Estimated by a model fitted to DFT

crystal, functional, remark, W_sep [J m-2]
P63/m Nb3Se4(10-10) on Fm-3m Cs2PtCl6(110), estimated r²SCAN+rVV10, this method failed a lab check: work of separation, 0.98
Au(100) on top of WB(001), estimated r²SCAN+rVV10, -, 2.74